| compound | symmetry | method | work function [eV] |
|---|---|---|---|
| MnCo(110) surface | P4/mmm | ML-r2SCAN | 4.4 |